Sr2C5N8 in Pmn21, interstitial C by ML-r²SCAN with HSE06 band edges (remark: further charges may be stable) → charge-state transition level (0/+) referenced to the VBM 2.2 eV
GdScO₃(001) (Pnma) on GaN(110) (F-43m) by ML-r²SCAN+rVV10 (remark: this method failed a lab check) → work of separation 2.5 J/m^2
hexagonal PdIr₅S₈ in P-62m, No. 189 by ML-r2SCAN → K_0 151 GPa
ZnCdTe2 in Pmn21, Cd on Zn's site, in the growth that favours it most by ML-r²SCAN+rVV10 with HSE06 band edges (remark: further charges may be stable) → energy of defect formation with the Fermi level at the gap centre 0.0 eV
monoclinic MgPbAs₈ in P2₁, No. 4, temperature: 300 by ML-r2SCAN → κ_L (avg., isotopically pure, 300 K, r2SCAN-BTE) 0.9 W/mK
hexagonal BaO (barium oxide) in P6₃/mmc, No. 194, potassium atom occupying a barium lattice site (K_Ba) by ML-r²SCAN with HSE06 band edges (remark: further charges may be stable) → charge-state transition level (-/0) referenced to the VBM 0.4 eV
monoclinic C₁₀H₆Br₂Tc₂O₂ in P2₁/c, No. 14 by ML-HSE06 → predicted band-gap energy 2.6 eV
monoclinic CaCrB₄ in C2, No. 5, hydrogen at an interstitial site (Hᵢ) by an ML model of the study of a defect (r²SCAN, against HSE06's band edges) (remark: further charges may be stable) → E_f(defect) at E_F = (E_V + E_C)/2 for the most favorable chemical potentials 1.2 eV